Learned estimates of DFT results for materials that may not exist

ML-r2SCAN+rVV10 run on ZrSi2 (010)/TaN (10-11) (P-6m2) interface (remark: this method failed a lab check) finished: work of separation = 4.50 J/m²
ML-r2SCAN+rVV10 run on P-3m1 SrMg2Bi2(10-11) on P-3m1 Li2CeP2(0001) (remark: this method failed a lab check) finished: work of separation = 0.78 J/m²